Surrogate-model predictions for real and hypothetical materials (not calculations)

Calculations on C2GaTi3 MAX phase with ML-PBEsol yield a compression modulus of 174 GPa.
With ML-r2SCAN, we obtain for Ba3Mg2P2F4 in I4/mmm a compression modulus of 57 GPa.